monolayer arsenene on Pb(111) by ML-r2SCAN+rVV10 with HSE06 band edges (remark: this method failed a lab check) => Schottky barrier Φ_n 0.6 eV
Ru (10-10)/1L-α-In2Se3 (octahedral In down) contact by ML-r2SCAN+rVV10 with HSE06 band edges (remark: this method failed a lab check) => Schottky barrier Φ_n 0.0 eV
Ru (10-10)/1L-GaS contact by ML-r2SCAN+rVV10 with HSE06 band edges (remark: this method failed a lab check) => Schottky barrier Φ_n 0.9 eV
monolayer MoSSe (S side down) on PdTe2 by ML-r2SCAN+rVV10 with HSE06 band edges (remark: this method failed a lab check) => Schottky barrier Φ_n 0.5 eV
Zn (10-10)/1L-SnS contact by ML-r2SCAN+rVV10 with HSE06 band edges (remark: this method failed a lab check) => Schottky barrier Φ_n 0.9 eV
Ti (11-20)/1L-GeSe contact by ML-r2SCAN+rVV10 with HSE06 band edges (remark: this method failed a lab check) => Schottky barrier Φ_n 1.1 eV
Pt3Sn (111)/1L-PtTe2 contact by ML-r2SCAN+rVV10 with HSE06 band edges (remark: this method failed a lab check) => Schottky barrier Φ_n 0.9 eV
Mo (110)/1L-SnSe2 contact by ML-r2SCAN+rVV10 with HSE06 band edges (remark: this method failed a lab check) => Schottky barrier Φ_n 0.5 eV
Nb (110)/1L-WSi2N4 contact by ML-r2SCAN+rVV10 with HSE06 band edges (remark: this method failed a lab check) => Schottky barrier Φ_n 0.5 eV
TiC (100)/1L-SnSe contact by ML-r2SCAN+rVV10 with HSE06 band edges (remark: this method failed a lab check) => Schottky barrier Φ_n 1.1 eV
AuAl2 (111)/1L-SnSe2 contact by ML-r2SCAN+rVV10 with HSE06 band edges (remark: this method failed a lab check) => Schottky barrier Φ_n 0.1 eV
Tl (0001)/1L-phosphorene contact by ML-r2SCAN+rVV10 with HSE06 band edges (remark: this method failed a lab check) => Schottky barrier Φ_n 0.3 eV
Co (10-10)/1L-h-BN contact by ML-r2SCAN+rVV10 with HSE06 band edges (remark: this method failed a lab check) => Schottky barrier Φ_n 2.4 eV
VN (100)/1L-arsenene contact by ML-r2SCAN+rVV10 with HSE06 band edges (remark: this method failed a lab check) => Schottky barrier Φ_n 0.3 eV
Sn (100)/1L-BiOBr contact by ML-r2SCAN+rVV10 with HSE06 band edges (remark: this method failed a lab check) => Schottky barrier Φ_n -0.3 eV
Bi (0001)/1L-HfSe2 contact by ML-r2SCAN+rVV10 with HSE06 band edges (remark: this method failed a lab check) => Schottky barrier Φ_n 0.2 eV
monolayer Bi2Te3 on TaS2 by ML-r2SCAN+rVV10 with HSE06 band edges (remark: this method failed a lab check) => Schottky barrier Φ_n 0.5 eV
CoSi2 (111)/1L-Sb2Te3 contact by ML-r2SCAN+rVV10 with HSE06 band edges (remark: this method failed a lab check) => Schottky barrier Φ_n 0.0 eV
Pt (110)/1L-MoS2 contact by ML-r2SCAN+rVV10 with HSE06 band edges (remark: this method failed a lab check) => Schottky barrier Φ_n 0.9 eV
HfTe2/1L-GeS contact by ML-r2SCAN+rVV10 with HSE06 band edges (remark: this method failed a lab check) => Schottky barrier Φ_n 1.7 eV
Ir (100)/1L-SnSe contact by ML-r2SCAN+rVV10 with HSE06 band edges (remark: this method failed a lab check) => Schottky barrier Φ_n 0.6 eV
Cu (100)/1L-SnS contact by ML-r2SCAN+rVV10 with HSE06 band edges (remark: this method failed a lab check) => Schottky barrier Φ_n 0.8 eV
TaSe2/1L-SnS2 contact by ML-r2SCAN+rVV10 with HSE06 band edges (remark: this method failed a lab check) => Schottky barrier Φ_n 0.7 eV
Ag (111)/1L-GeS contact by ML-r2SCAN+rVV10 with HSE06 band edges (remark: this method failed a lab check) => Schottky barrier Φ_n 0.9 eV